# Properties predicted by machine learning for materials that may not exist

ML-DFT-r2SCAN gives ScIr6SnCu in F-43m a bulk modulus B0 of 255 GPa.